Machine-learning estimates for real and hypothetical materials (not simulated directly):

monoclinic SrCaTeWO₈ (#13) by ML-DFT-HSE06 => optical polarizability 16.6 Å³ per formula unit
monoclinic Mg₅CdSe₆ (#12) by ML-DFT-r2SCAN => optical polarizability 38.1 Å³ per formula unit
monoclinic Ag₂Co₃F₈ (#12) by ML-DFT-HSE06 => optical polarizability 14.4 Å³ per formula unit
monoclinic CuNiV₄O₁₂ (#5) by ML-DFT-HSE06 => optical polarizability 28.6 Å³ per formula unit
Ba2ScAlS5 (Cmc21) by ML-DFT-HSE06 => optical polarizability 30.2 Å³ per formula unit
orthorhombic MgB₂C₂ (#64) by ML-DFT-HSE06 => optical polarizability 8.3 Å³ per formula unit
monoclinic BaCa₄MgS₈ (#12) by ML-DFT-HSE06 => optical polarizability 43.8 Å³ per formula unit
LiBiMn2O4 (P4/nmm) by ML-DFT-HSE06 => optical polarizability 14.5 Å³ per formula unit
orthorhombic Y₄Mg₃Cd₃S₉ (#58) by ML-r²SCAN and r²SCAN+rVV10 => optical polarizability 56.0 Å³ per formula unit
trigonal YPdAsO₆ (#149) by ML-DFT-HSE06 => optical polarizability 13.8 Å³ per formula unit
monoclinic Ca₂MnReO₆ (#14) by ML-DFT-HSE06 => optical polarizability 16.7 Å³ per formula unit
CaHf3O7 (R-3m) by ML-DFT-r2SCAN => optical polarizability 16.4 Å³ per formula unit
Li₄Ga₃Si₃O₁₂Cl sodalite by ML-DFT-HSE06 => optical polarizability 24.1 Å³ per formula unit
Nd3Gd2IrO9 (Pmmm) by ML-r²SCAN+U and PBEsol+U => optical polarizability 30.0 Å³ per formula unit
orthorhombic Nb₁₂FeO₂₀ (#23) by ML-DFT-HSE06 => optical polarizability 65.7 Å³ per formula unit
Mg2MnO4 (Imma) by ML-DFT-HSE06 => optical polarizability 8.5 Å³ per formula unit
trigonal TiMo₂Se₆ (#156) by ML-r²SCAN and r²SCAN+rVV10 => optical polarizability 38.4 Å³ per formula unit
Sm6Be9Zn3Re2O26 (Pca21) by ML-DFT-HSE06 => optical polarizability 45.1 Å³ per formula unit
orthorhombic Ba₂(TeO₃)F₂ (#62) by ML-r²SCAN+U and HSE06 => optical polarizability 14.0 Å³ per formula unit
orthorhombic Zn₂NCl (#33) by ML-DFT-r2SCAN => optical polarizability 8.6 Å³ per formula unit
orthorhombic calcium tin oxide (CaSnO₃) (#38) by ML-DFT-HSE06 => optical polarizability 7.2 Å³ per formula unit
triclinic LiSc₇CO₁₃ (#1) by ML-DFT-HSE06 => optical polarizability 29.7 Å³ per formula unit
Sr3LaMn2Sb2O12 (P1) by ML-DFT-HSE06 => optical polarizability 33.7 Å³ per formula unit
hexagonal Y₂NiO₅ (#187) by ML-DFT-HSE06 => optical polarizability 13.0 Å³ per formula unit
ZnGaAlTe2Se2 (P1) by ML-DFT-HSE06 => optical polarizability 30.0 Å³ per formula unit
monoclinic CsUO₃Cl (#11) by ML-DFT-r2SCAN => optical polarizability 14.5 Å³ per formula unit
monoclinic MgMnP₄O₁₂ (#15) by ML-DFT-r2SCAN => optical polarizability 17.9 Å³ per formula unit
orthorhombic rubidium molybdate (Rb₂MoO₄) (#62) by ML-DFT-r2SCAN => optical polarizability 11.7 Å³ per formula unit
La8Al3GaN12 (P-62c) by ML-DFT-HSE06 => optical polarizability 52.6 Å³ per formula unit
triclinic MgAs₂F₁₂ (#2) by ML-DFT-HSE06 => optical polarizability 10.7 Å³ per formula unit
K2LiY6H3O9 (R3c) by ML-DFT-HSE06 => optical polarizability 31.0 Å³ per formula unit
orthorhombic Ag₂LiCsS₄ (#26) by ML-DFT-r2SCAN => optical polarizability 29.2 Å³ per formula unit